# Learned estimates of DFT results (not calculations)

[ML-r2SCAN] InPdZrSc (No. 99): reflectance (633 nm) = 51.7 %
[ML-r2SCAN+U] VBaF6 (No. 2): longitudinal sound speed = 3.96 km/s
[ML-r2SCAN] Cd2W3Cr (Cmmm): permittivity at 633 nm (ε1) = 4.1
[ML-r2SCAN] Y3Co2Sn7 (Cmmm): states at the Fermi level = 0.506 per eV per atom
[ML-r2SCAN and r2SCAN+rVV10] table salt (No. 63): refractive index = 1.563
[ML-r2SCAN+rVV10] Bi2TeS2 (No. 156), evaluated at temperature T = 300 K: four phonon percent of heat carrying phonons scattering = 8.7
[ML-r2SCAN with HSE06 band edges] BeCdTe2 (No. 33), point defect Cd_Te, Δμ at the growth limit of lowest defect ΔHf (remark: further charges may be stable): formation energy with Fermi level at valence band top (charge +2) = 0.63 eV
[ML-r2SCAN] cesium nitrate (No. 81): elastic constant (C33) = 27 GPa
[ML-r2SCAN+U] BaCdCu2O4 (Amm2): largest spin moment within a sphere = 0.62 μB
[ML-HSE06+D3] Bi3Pb (No. 132): estimated band gap with spin-orbit coupling = 0.00 eV
[ML-r2SCAN shifted to the HSE06 gap] Cu4Pr3C2N5O3 (No. 3): refractive index at 589 nm (along c) = 2.57
[ML-r2SCAN and HSE06] Ga2V3AlSc6Y3S21 (No. 173): size of hydrostatic d = 2.59 pC/N
[ML-r2SCAN] a-C37Fe19Si18Zr26 (remark: a learned potential made the glass): mean coordination = 9.3
[ML-r2SCAN] Mg6ZrS8 (Fm-3m), at 300 K: lattice thermal diffusivity = 1.85 mm²/s
[ML-r2SCAN+rVV10] AgMnSe2 (No. 62): zero point energy = 23.2 meV/atom
[ML-r2SCAN] LiCa5Gd4HO14 (Cmm2): r2SCAN gap without the coupling = 3.67 eV
[ML-r2SCAN+rVV10] Ca2ScGaSe5 (Cmc21): electron density of states mass = 0.53 m_e
[ML-r2SCAN shifted to the HSE06 gap] Bi6HgO7(PO4)2 (C2): refractive index at long wavelengths = 2.13
[ML-r2SCAN] AuIrSc2 (No. 11): largest spin moment within a sphere = 0.14 μB
[ML-r2SCAN+U] Mg4ZnO5 (C2/m), at 300 K: lattice thermal conductivity = 15.9 W/(m K)
[ML-r2SCAN] Sc3PSbN (No. 164): volume = 18.1 Å³/atom
[ML-r2SCAN] Hf2ZrSr3O9 (No. 194): zero point energy = 54.9 meV/atom
[ML-r2SCAN+rVV10] GaCr4Te5 (No. 12): elastic constant (C12) = 26 GPa
[ML-r2SCAN+rVV10] Pb6MoO12Al2 (No. 63): mean phonon frequency = 306 cm-1
[ML-r2SCAN] W8Pt3In4V (No. 160): sunlight absorbed by an opaque piece = 42.4 %
[ML-r2SCAN] YNb3C (No. 72): elastic constant (C66) = 51.8 GPa
[ML-r2SCANh, of the electrons alone, at long wavelengths] Be2ZnNa2O4 (No. 63): refractive index = 1.68
[ML-r2SCAN] Fr3B6H12Se4I (C2/m), at 300 K: isochoric heat capacity = 1.17 MJ/(m³ K)
[ML-r2SCAN] BeCd3Te4 (No. 121): elastic constant (C66) = 24.1 GPa
[ML-DD-RSH-CAM] zinc diphosphide (No. 96), point defect Te_P (remark: further charges may be stable): transition level below conduction band (0/-1) = 0.33 eV
[ML-r2SCAN shifted to the HSE06 gap + SOC] NpSr2KO6 (No. 60): onset of direct absorption at 1 per μm = 3.23 eV
[ML-HSE06] FrK2PtO2 (Pnnm): estimated least direct gap with spin-orbit coupling = 1.75 eV